Rough figures, taken from calculations and perturbed at random.

At the approximate HSE06 hybrid DFT level, the segregation energy (from the interior of GaN) for In in place of Al or Ga at the interface of AlN on GaN(0001) (2.85×10¹⁴ per cm²) is about -0.1 eV.
Applied to Bi_Ge at the GaAs/Ge(110) heterointerface (1.46×10¹⁴/cm²), approximate HSE06 hybrid DFT gives the segregation energy (from the interior of Ge) as 0.00 eV.
Based on approximate r2SCAN meta-GGA, the segregation energy (from the interior of Si) for Tl_Si at the GaP/Si(001) heterointerface (0.84×10¹⁴/cm²) is estimated at about -0.74 eV.
Method: approximate r2SCAN meta-GGA; property: segregation energy (from the interior of GaAs); structure: Na (interstitial) at the boundary between the GaAs layer and the underlying Ge(001) (1.55×10¹⁴/cm²); value: about -0.1 eV.
Entry for C_Ge or C_Si at the Si₀.₅Ge₀.₅/Si(110) interface (1.19×10¹⁴/cm²) (remark: the alloy is an ordered stand-in): approximate HSE06 hybrid DFT segregation energy (from the interior of Si) = about -0.1 eV.
The approximate r2SCAN meta-GGA functional places the segregation energy (from the interior of Si0.75Ge0.25) for H (interstitial) at the boundary between the Si₀.₇₅Ge₀.₂₅ layer and the underlying Si(001) (1.69×10¹⁴/cm²) (remark: the alloy is an ordered stand-in) at 0.00 eV.
Q: What is the approximate r2SCAN meta-GGA segregation energy (from the interior of In0.5Al0.5P) for Cd in place of Al, Ga or In at the interface of In0.5Al0.5P on In0.5Ga0.5P(001) (1.55×10¹⁴ per cm²)? A: -0.2 eV.
Our approximate r2SCAN meta-GGA estimate of the segregation energy (from the interior of In0.5Al0.5As) for the fluorine interstitial at the interface between In₀.₅Al₀.₅As and the InP(001) substrate (0.72×10¹⁴/cm²) is 0.0 eV.
As for the fluorine interstitial at the interface between AlAs and the GaAs(001) substrate (1.56×10¹⁴/cm²), the segregation energy (from the interior of GaAs) with approximate HSE06 hybrid DFT comes out at about -0.81 eV.
Modelling S substituting for Ge or Si at the Ge/Si(110) heterointerface (1.59×10¹⁴/cm²) with approximate HSE06 hybrid DFT, one finds that the segregation energy (from the interior of Ge) is about -0.1 eV.
For a system consisting of Ge substituting for Al or Ga at the Al₀.₅Ga₀.₅As/GaAs(001) interface (0.78×10¹⁴/cm²), the approximate r2SCAN meta-GGA segregation energy (from the interior of GaAs) is 0.02 eV.
Question: For O replacing As at the interface between In₀.₅Al₀.₅As and the In₀.₅Ga₀.₅As(001) substrate (1.44×10¹⁴/cm²), what is the segregation energy (from the interior of In0.5Al0.5As) in approximate r2SCAN meta-GGA? Answer: -0.1 eV.
